Learned estimates of DFT results for materials that may not exist (not calculations):

monoclinic MgMoO4 (magnesium molybdate) [P2_1/c] | ML-DFT-r2SCAN | electron effective mass m* 5 m_0
orthorhombic In1 Na2 O8 P1 W1 [Ibca] | ML-DFT-r2SCAN | electron effective mass m* 2.5 m_0
cubic tantalum thallium sulfide TaTlS8 [Pm-3m] | ML-DFT-r2SCAN | electron effective mass m* 1.2 m_0
monoclinic At1 K1 O6 Sb1 [C2/c] | ML-DFT-r2SCAN | electron effective mass m* 1.6 m_0
monoclinic C13H16O3Si [Cc] | ML-r2SCAN+rVV10 | electron effective mass m* 7 m_0
orthorhombic Ba1 Mn1 O1 Se1 [Pnma] | ML-DFT-r2SCAN | electron effective mass m* 0.7 m_0
trigonal Cd(OH)Br (cadmium hydroxybromide) [P-3m1] | ML-r2SCAN+rVV10, without spin-orbit coupling, over all directions | electron effective mass m* 0.3 m_0
C10Na13N5O4 [P21] | ML-r2SCAN+rVV10 | electron effective mass m* 2.3 m_0
cubic cesium potassium molybdenum chloride Cs2KMoCl6 [Fm-3m] | ML-r2SCAN+U+rVV10 | electron effective mass m* 1.3 m_0
Cu2Ta4O11 [Cc] | ML-r2SCAN+U | electron effective mass m* 1.6 m_0
tetragonal Mn1 O6 Ru1 Sb1 [P4_2nm] | ML-r2SCAN+U | electron effective mass m* 5 m_0
orthorhombic potassium lithium scandium arsenide K2LiScAs2 [Ibam] | ML-r2SCAN+rVV10 | electron effective mass m* 1.8 m_0